Task: estimate the ML model of a dielectric-dependent hybrid+SOC result for AgTa0.75Nb0.25O3/NaSbO3 on BaTiO3(001) (remark: this method failed a lab check).
Answer: electron barrier from AgTa0.75Nb0.25O3 into NaSbO3 -1.22 eV

Q: What does an ML model of a dielectric-dependent hybrid+SOC give for the junction between BaTiO3 and K0.5Ag0.5TaO3 on a (001) Ca0.5Pb0.5Zr0.5Ge0.5O3 substrate (remark: this method failed a lab check)?
A: The electron barrier from BaTiO3 into K0.5Ag0.5TaO3 is 0.25 eV.

Task: estimate the ML model of a dielectric-dependent hybrid+SOC result for the junction between Ba0.5Ca0.5Hf0.25Sn0.75O3 and KNbO3 on a (001) PrScO3 substrate (remark: this method failed a lab check).
Answer: electron barrier from Ba0.5Ca0.5Hf0.25Sn0.75O3 into KNbO3 -1.63 eV

Task: estimate the ML model of a dielectric-dependent hybrid+SOC result for the junction between β-Al0.25In0.5Ga1.25O3 and β-Al1.25In0.5Ga0.25O3 on a (−201) β-In0.25Ga1.75O3 substrate (remark: this method failed a lab check).
Answer: electron barrier from β-Al0.25In0.5Ga1.25O3 into β-Al1.25In0.5Ga0.25O3 0.64 eV

Task: estimate the ML model of a dielectric-dependent hybrid+SOC result for the junction between SrHfO3 and LaSc0.75Y0.25O3 on a (001) CaHfO3 substrate (remark: this method failed a lab check).
Answer: electron barrier from SrHfO3 into LaSc0.75Y0.25O3 0.56 eV

Q: What does an ML model of a dielectric-dependent hybrid+SOC give for the junction between β-Al0.25In0.25Ga1.5O3 and β-AlGaO3 on a (001) β-Ga2O3 substrate (remark: this method failed a lab check)?
A: The electron barrier from β-Al0.25In0.25Ga1.5O3 into β-AlGaO3 is 0.89 eV.

Task: estimate the ML model of a dielectric-dependent hybrid+SOC result for the junction between β-In0.25Ga1.75O3 and β-Al0.75Ga1.25O3 on a (010) β-Al0.75Ga1.25O3 substrate (remark: this method failed a lab check).
Answer: electron barrier from β-In0.25Ga1.75O3 into β-Al0.75Ga1.25O3 1.11 eV

Task: estimate the ML model of a dielectric-dependent hybrid+SOC result for BaSn0.75Ge0.25O3/AgNbO3 on BiAl0.75Sc0.25O3(001) (remark: this method failed a lab check).
Answer: electron barrier from BaSn0.75Ge0.25O3 into AgNbO3 0.25 eV

Task: estimate the ML model of a dielectric-dependent hybrid+SOC result for the junction between K0.5Na0.5Ta0.5Nb0.5O3 and SrZrO3 on a (001) Ba0.5Pb0.5Hf0.25Ti0.75O3 substrate (remark: this method failed a lab check).
Answer: electron barrier from K0.5Na0.5Ta0.5Nb0.5O3 into SrZrO3 2.15 eV

Q: What does an ML model of a dielectric-dependent hybrid+SOC give for the junction between β-AlIn0.25Ga0.75O3 and β-AlGaO3 on a (010) β-Al0.75Ga1.25O3 substrate (remark: this method failed a lab check)?
A: The electron barrier from β-AlIn0.25Ga0.75O3 into β-AlGaO3 is 0.54 eV.

Q: What does an ML model of a dielectric-dependent hybrid+SOC give for the junction between β-In0.25Ga1.75O3 and β-Al1.25In0.5Ga0.25O3 on a (001) β-Al0.5In0.5GaO3 substrate (remark: this method failed a lab check)?
A: The electron barrier from β-In0.25Ga1.75O3 into β-Al1.25In0.5Ga0.25O3 is 0.60 eV.

Task: estimate the ML model of a dielectric-dependent hybrid+SOC result for the junction between β-In0.25Ga1.75O3 and β-Al1.5In0.5O3 on a (−201) β-Al0.5Ga1.5O3 substrate (remark: this method failed a lab check).
Answer: electron barrier from β-In0.25Ga1.75O3 into β-Al1.5In0.5O3 1.02 eV

Task: estimate the ML model of a dielectric-dependent hybrid+SOC result for La0.5Y0.5Al0.75In0.25O3/YScO3 on KTa0.75Sb0.25O3(001) (remark: this method failed a lab check).
Answer: electron barrier from La0.5Y0.5Al0.75In0.25O3 into YScO3 0.12 eV

Q: What does an ML model of a dielectric-dependent hybrid+SOC give for the junction between LaInO3 and PbSnO3 on a (001) KTaO3 substrate (remark: this method failed a lab check)?
A: The electron barrier from LaInO3 into PbSnO3 is -1.49 eV.

Q: What does an ML model of a dielectric-dependent hybrid+SOC give for the junction between BaZr0.5Ti0.5O3 and CaZrO3 on a (001) Y0.5Bi0.5ScO3 substrate (remark: this method failed a lab check)?
A: The electron barrier from BaZr0.5Ti0.5O3 into CaZrO3 is 1.65 eV.

Task: estimate the ML model of a dielectric-dependent hybrid+SOC result for the junction between SrHfO3 and BaSn0.5Ge0.5O3 on a (001) PbHf0.25Sn0.75O3 substrate (remark: this method failed a lab check).
Answer: electron barrier from SrHfO3 into BaSn0.5Ge0.5O3 -4.04 eV

Q: What does an ML model of a dielectric-dependent hybrid+SOC give for the junction between Ba0.5Pb0.5Hf0.5Ti0.5O3 and Ba0.5Sr0.5Zr0.75Sn0.25O3 on a (001) SrHf0.75Ti0.25O3 substrate (remark: this method failed a lab check)?
A: The electron barrier from Ba0.5Pb0.5Hf0.5Ti0.5O3 into Ba0.5Sr0.5Zr0.75Sn0.25O3 is 1.53 eV.

Task: estimate the ML model of a dielectric-dependent hybrid+SOC result for the junction between Ba0.5Pb0.5HfO3 and Ba0.5Pb0.5Zr0.75Hf0.25O3 on a (001) SrSnO3 substrate (remark: this method failed a lab check).
Answer: electron barrier from Ba0.5Pb0.5HfO3 into Ba0.5Pb0.5Zr0.75Hf0.25O3 -0.07 eV

Q: What does an ML model of a dielectric-dependent hybrid+SOC give for the junction between Sr0.5Pb0.5Hf0.25Ti0.75O3 and LaScO3 on a (001) LaScO3 substrate (remark: this method failed a lab check)?
A: The electron barrier from Sr0.5Pb0.5Hf0.25Ti0.75O3 into LaScO3 is 2.59 eV.

Q: What does an ML model of a dielectric-dependent hybrid+SOC give for CaSnO3/BiSc0.5Lu0.5O3 on SrGeO3(001) (remark: this method failed a lab check)?
A: The electron barrier from CaSnO3 into BiSc0.5Lu0.5O3 is 0.09 eV.

Q: What does an ML model of a dielectric-dependent hybrid+SOC give for the junction between BaZrO3 and BaHf0.25Ti0.75O3 on a (001) SrZr0.75Sn0.25O3 substrate (remark: this method failed a lab check)?
A: The electron barrier from BaZrO3 into BaHf0.25Ti0.75O3 is -1.43 eV.

Q: What does an ML model of a dielectric-dependent hybrid+SOC give for the junction between AgNbO3 and BiScO3 on a (001) PbTiO3 substrate (remark: this method failed a lab check)?
A: The electron barrier from AgNbO3 into BiScO3 is 1.38 eV.

Task: estimate the ML model of a dielectric-dependent hybrid+SOC result for the junction between PbSnO3 and BiInO3 on a (001) BaHf0.25Ti0.75O3 substrate (remark: this method failed a lab check).
Answer: electron barrier from PbSnO3 into BiInO3 0.76 eV

Q: What does an ML model of a dielectric-dependent hybrid+SOC give for the junction between BiAl0.25Sc0.75O3 and K0.5Ag0.5NbO3 on a (001) CaHfO3 substrate (remark: this method failed a lab check)?
A: The electron barrier from BiAl0.25Sc0.75O3 into K0.5Ag0.5NbO3 is -1.11 eV.